{"compound": "amorphous As8Sb7Se85", "method": "an ML model of a learned potential", "density [g/cm3]": 4.33}
{"compound": "amorphous S65Pt35 oxide", "method": "an ML model of a learned potential", "density [g/cm3]": 3.62}
{"compound": "amorphous Ge-Se-Te-Si (23 at.% Se, 17 at.% Te and 14 at.% Si, balance Ge)", "method": "an ML model of a learned potential", "density [g/cm3]": 4.54}
{"compound": "amorphous S-Si-Se (34 at.% Si and 10 at.% Se, balance S)", "method": "an ML model of a learned potential", "density [g/cm3]": 1.86}
{"compound": "amorphous Se-Te-Sb (31 at.% Te and 13 at.% Sb, balance Se)", "method": "an ML model of a learned potential", "density [g/cm3]": 5.10}
{"compound": "amorphous As19Sb8Te62Ge11", "method": "an ML model of a learned potential", "density [g/cm3]": 5.47}
{"compound": "amorphous Si52Sr48 oxynitride with 17% N", "method": "an ML model of a learned potential", "density [g/cm3]": 3.62}
{"compound": "amorphous SiLaTiON (28.4 at.% Si, 5.8 at.% La, 2.2 at.% Ti, 50.9 at.% O and 12.7 at.% N)", "method": "an ML model of a learned potential", "density [g/cm3]": 3.19}